Rough figures, taken from calculations and perturbed at random

crystal; space group; system; theory; remark; result
monoclinic ZrO2; P21/c; La on Zr's site next to Ti on Zr's site; approximate hybrid DFT (HSE06); "the host may rearrange around La_Zr–Ti_Zr(+1); the host may rearrange around La_Zr–Ti_Zr(+2)"; ε(+/2+) − Ev 0.25 eV
α-alumina; R-3c; Ca-for-Al substitution (Ca_{Al}); approximate hybrid DFT (HSE06); -; ε(+/2+) − Ev -0.15 eV
polar orthorhombic hafnium oxide; Pca21; F–vacancy defect pair (F_{O}–V_{Hf}); approximate hybrid DFT (HSE06); "F_O–v_Hf(-5) may not be converged; F_O–v_Hf can rearrange into a lower defect"; ε(5-/3-) − Ev 6.47 eV